Properties predicted by machine learning for possibly hypothetical materials (not calculations)

crystal, symmetry, functional, r2SCAN-calculated average linear thermal expansivity at room temperature [10⁻⁶/K]
Ni3In, Pm-3m, "ML-r2SCAN, quasi-harmonic to first order", 13